Surrogate-model predictions

cubic Mo3Si(110) deposited on cubic ScPt3(110) was studied in estimated r2SCAN+rVV10, where its separation work equals 5.45 J m-2.
Within estimated r2SCAN+rVV10, cubic MnS(100) deposited on orthorhombic GeS(001) is found to have a separation work of 0.48 J m-2.